{"formula": "I4/mmm In(001)/Ia-3 Lu2O3(100) stack", "xc": "ML-r²SCAN+rVV10 with HSE06 band edges", "remark": "this method failed a lab check", "electron barrier [eV]": 1.73}
{"formula": "Si2Ag3Pd20Pt6", "sg": "Cmc21", "case": "(100)-oriented surface", "xc": "ML-DFT (r2SCAN)", "surface energy [J/m2]": 1.62}
{"formula": "Nb12IrSn3", "sg": "P-3m1", "xc": "ML-DFT (PBEsol)", "bulk modulus [GPa]": 188}
{"formula": "a-Se45Ge28Sb27", "xc": "ML-r²SCAN+D3", "remark": "a learned potential made the glass", "estimated gap without tail states [eV]": 1.23}
{"formula": "Rb2Fe(SC4)2·6H2O", "sg": "P21/c", "xc": "ML-hybrid DFT (HSE06)", "estimated band gap [eV]": 4.00}
{"formula": "ScIn2N3", "sg": "P3m1", "xc": "ML-DFT (r2SCAN)", "energy of formation [eV/atom]": -0.67}
{"formula": "NiAl(110) bonded to LaInO3(100) (orthorhombic perovskite structure)", "xc": "ML-r²SCAN+rVV10", "remark": "this method failed a lab check", "work of separation [J/m²]": 1.80}
{"formula": "Mg2Sn2BiP3", "sg": "C2", "case": "(100)-oriented surface, from the bulk band edges", "xc": "ML-DFT (r2SCAN)", "ionization energy [eV]": 5.18}
{"formula": "Zn2TaN3", "sg": "P63mc", "case": "(11-20) surface", "xc": "ML-DFT (r2SCAN)", "surface energy [J/m2]": 1.43}
{"formula": "Cr2Mo3WO18", "sg": "P1", "xc": "ML-DFT (r2SCAN)", "energy of formation [eV/atom]": -1.96}
{"formula": "Sc2Zr3Ge3", "sg": "R-3c", "case": "(10-11) surface", "xc": "ML-DFT (r2SCAN)", "surface energy [J/m2]": 1.57}
{"formula": "LaAg2Sn2", "sg": "C2/m", "xc": "ML-DFT (r2SCAN)", "phonon-limited resistivity at 300 K [μΩ cm]": 24.7}
{"formula": "a-Ge0.92Ca0.08O1.4N0.35", "xc": "ML-r²SCAN+rVV10", "remark": "a learned potential made the glass", "Young's modulus [GPa]": 70}
{"formula": "Cr2GaAgS5", "sg": "P2/c", "xc": "ML-DFT (r2SCAN)", "shear modulus [GPa]": 27.7}
{"formula": "a-S47Ge30Sn23", "xc": "ML-r²SCAN+rVV10", "remark": "a learned potential made the glass", "Young's modulus [GPa]": 33.0}
{"formula": "Li2SnO3", "sg": "P21/c", "case": "at 300 K", "xc": "ML-DFT (r2SCAN)", "isotopically pure lattice thermal conductivity [W/(m K)]": 3.12}
{"formula": "Be3TeS2", "sg": "Cc", "xc": "ML-DFT (r2SCAN)", "mean lattice thermal conductivity with one isotope of each element at 300 K by the Boltzmann equation in r2SCAN [W/(m K)]": 39}
{"formula": "Li3MgSe8", "sg": "R-3", "xc": "ML-DFT (r2SCAN)", "estimated band gap [eV]": 0.00}
{"formula": "1L PbI2 on a PtTe electrode", "xc": "ML-r²SCAN+rVV10", "unrelaxed work of separation [J/m²]": 0.22}
{"formula": "DyErSb10", "sg": "P4/ncc", "xc": "ML-DFT (r2SCAN)", "remark": "without LO-TO splitting", "top optical phonon [cm-1]": 169}
{"formula": "Gd3SmTa12O36", "sg": "Cm", "xc": "ML-hybrid DFT (HSE06)", "remark": "4f levels left out", "estimated band gap [eV]": 4.95}
{"formula": "Ca4Pd3Pb", "sg": "I4/mmm", "case": "(114)-oriented surface", "xc": "ML-DFT (r2SCAN)", "work function [eV]": 3.07}
{"formula": "Pb in Ag at 750 K", "xc": "ML-DFT (r2SCAN)", "free energy of segregation to grain boundaries [eV]": -0.28}
{"formula": "cubic antiperovskite trisodium oxybromide", "xc": "ML-DFT (r2SCAN)", "mean electron mass [m_e]": 0.34}
{"formula": "a-Al2O3–Sc2O3–SiO2 (54.5 mol% Al2O3, 27.3 mol% Sc2O3, 18.2 mol% SiO2)", "xc": "ML-r²SCAN+rVV10", "remark": "a learned potential made the glass", "formation energy [eV/atom]": -3.37}
{"formula": "SrCaMnS3", "sg": "Pnma", "case": "Sr_i center", "xc": "ML-hybrid DFT (HSE06)", "remark": "further charges may be stable", "transition level above valence band (+1/0) [eV]": 2.90}
{"formula": "RbK3ZnP2", "sg": "P63/mmc", "xc": "ML-r²SCAN+rVV10", "energy of formation [eV/atom]": -0.47}
{"formula": "Ta2Pd3Se8", "sg": "Pbam", "case": "Ti_Ta center", "xc": "ML-r²SCAN with HSE06 band edges", "remark": "further charges may be stable", "transition level above valence band (0/-1) [eV]": 0.18}
{"formula": "amorphous SiO2/HfO2 with an oxide layer of 75% B and 25% Ba", "xc": "ML-DFT (r2SCAN)", "remark": "a learned potential made the glass; this method failed a lab check; the HfO2 is largely crystalline", "threshold shift [V]": -0.684}
{"formula": "CaY15O24", "sg": "C2", "case": "neutral V_O center, O-rich", "xc": "ML-DFT (r2SCAN)", "defect formation energy [eV]": 0.50}
{"formula": "C16H6F10Br2", "sg": "P-1", "xc": "ML-r²SCAN+rVV10", "mean electron mass [m_e]": 3.8}
{"formula": "Ta6GaBSe2", "sg": "R3", "case": "Ga and Ta on each other's sites, charge: 0", "xc": "ML-DFT (r2SCAN)", "energy to exchange two nearby atoms [eV]": 2.70}